Estimates from a network trained on simulations for materials that may not exist (not calculations).

crystal	space group	theory	hole eff. mass [mₑ]
C<sub>11</sub>H<sub>15</sub>ClBr<sub>2</sub>O<sub>3</sub>S	P-1	ML-r2SCAN+rVV10	9.9
YLa<sub>2</sub>Cs<sub>3</sub>Te<sub>6</sub>	C2/m	ML-r2SCAN+rVV10	0.70
NbTi<sub>2</sub>BiO<sub>8</sub>	C2/m	ML-DFT (r2SCAN)	1.33
BeRbCsCl<sub>4</sub>	P2<sub>1</sub>/m	ML-r2SCAN+rVV10	2.41
RhLiRb<sub>2</sub>F<sub>6</sub>	Fm-3m	ML-DFT (r2SCAN)	13.8
BF3	R-3c	ML-DFT (r2SCAN)	10.3
Rh<sub>5</sub>SnAgSr<sub>2</sub>Se<sub>12</sub>	Ibam	ML-DFT (r2SCAN)	1.79
BiLi<sub>2</sub>SbS<sub>4</sub>	P2/m	ML-r2SCAN+rVV10	0.55
Sc<sub>3</sub>YS<sub>6</sub>	P2<sub>1</sub>/m	ML-r2SCAN+rVV10	0.68
C14H12N2O4	P-1	ML-r2SCAN+rVV10	7.1
Sn<sub>2</sub>SiTe<sub>6</sub>	C2/c	ML-r2SCAN+rVV10	0.72
ZrTmRbSe<sub>4</sub>	P-1	ML-r2SCAN+rVV10	0.64